Surrogate-model predictions

1. I4/mmm ZrAl3(001) on P4/mmm FePd(001): estimated r2SCAN+rVV10 work of separation 4.4 J/m^2
2. Nb3Si(110) (P42/n) on a ScAlO3(001) (Pnma) substrate: estimated r2SCAN+rVV10 (remark: this method failed a lab check: work of separation) work of separation 2.4 J/m^2
3. Li(110) (Im-3m) on a Ti8Se3(001) (C2/m) substrate: estimated r2SCAN+rVV10 work of separation 1.6 J/m^2
4. TiIr3(110) (Pm-3m) on a NiB(010) (Cmcm) substrate: estimated r2SCAN+rVV10 work of separation 4.1 J/m^2